Estimates for ideal, clean interfaces

ML-predicted r2SCAN+rVV10 gives P4/mmm FePt(101) on P212121 BeO2H2(011) (remark: this method failed a lab check: work of separation) an ideal work of separation of 0.64 J m⁻².